In place of calculations or measurements, all entries below give a machine-learned model's estimate of what the named method would yield. Some random noise has been added.

Question: For interstitial vanadium directly beside the H interstitial in ZnO (P63mc), what is the pair binding energy (energy of the isolated neutral defects minus that of the neutral pair) in ML-HSE06? Answer: 1.24 eV.
Property: neutral-pair binding energy (positive when the pair is more stable than its separate neutral parts); system: a pair of adjacent defects in 3C-SiC comprising Nb at an interstitial site and interstitial Nb; ML-HSE06 value: 3.08 eV.
When S substituting for O and an interstitial N atom side by side in polar orthorhombic HfO2 is treated with ML-HSE06, the pairing energy (isolated neutral defects minus neutral pair, positive if bound) is 0.4 eV.
ML-HSE06 | Ag on the Ga sublattice and a single Cr atom replacing Ga side by side in zinc-blende GaAs (remark: all defects neutral) | defect-defect binding energy | 0.84 eV
In this work, the association energy (energy released on pairing, with all species neutral) for a pair of adjacent defects in SiO2 comprising interstitial C and C occupying one O site at the ML-HSE06 level is about 3.34 eV.
For substitutional Sb on the W site adjacent to one As atom in place of a host W atom in monolayer WS2, the association energy (energy released on pairing, with all species neutral) at the ML-HSE06 level of theory is about 1.2 eV.
Within ML-HSE06, the complex binding energy (sum of the two neutral formation energies minus that of the neutral pair) for a complex of interstitial Cl and Ca at a site normally held by Ti at nearest-neighbour separation in tetragonal SrTiO3 comes to 0.8 eV.
Within ML-HSE06, the binding energy for F at a site normally held by O next to Fe occupying one In site in bixbyite In2O3 (remark: all defects neutral) comes to 0.4 eV.
Next is the nearest-neighbour configuration of an interstitial Ni atom and one Mo atom in an interstitial position in bulk 2H-WS2, where ML-HSE06 puts the defect binding energy (pair and separate parts all uncharged, positive means bound) at 0.92 eV.
Within ML-HSE06, the association energy (energy released on pairing, with all species neutral) for an extra Au atom between lattice sites and one S atom in place of a host O atom side by side in Al2O3 (C2/m) comes to -0.7 eV.
If ML-HSE06 is used for monoclinic HfO2 with a single Ru interstitial sitting right next to one Ta atom in an interstitial position, the resulting defect-pair binding energy (all species neutral, positive for attraction) is 0.42 eV.
Result for the first-neighbour pair formed by Br at a site normally held by O and C at a site normally held by O in monoclinic HfO2, ML-HSE06 level, neutral binding energy (referenced to the two isolated neutral defects, positive if pairing is favoured): 4.5 eV.
The ML-HSE06 functional places the defect-pair binding energy (all species neutral, positive for attraction) for a defect pair in TiO2 (P42/mnm) with an extra Nb atom between lattice sites next to a single Ti interstitial at about -1.15 eV.
Modelling Sb substituting for Ga adjacent to one Si atom in place of a host As atom in GaAs (F-43m) (remark: all defects neutral) with ML-HSE06, one finds that the binding energy is about 2.2 eV.
Note that the ML-HSE06 defect binding energy (pair and separate parts all uncharged, positive means bound) for the 1NN complex of the O monovacancy with a single Cu interstitial in rhombohedral LaAlO3 is 3.1 eV.
According to ML-HSE06, the pair binding strength (energy by which the neutral pair lies below its separate neutral constituents) for substitutional N on the O site paired with the Ta_i defect at nearest-neighbour distance in β-Ga2O3 equals 3.6 eV.
